ML-r²SCAN predicts that Y3BiO7 (space group P-1) has a me* of 0.81 m_0.